Values estimated by a neural network for possibly hypothetical materials.

With ML-r2SCAN, we obtain for cubic Zn$_3$GaAg$_{28}$ (space group Im-3m) an elastic tensor component C$_{12}$ of 87 GPa.
Calculations on monoclinic Ca$_2$PdGa$_2$ (space group C2/c) with ML-r2SCAN yield an interband contribution to ε$_2$ at 2 eV of 14.5.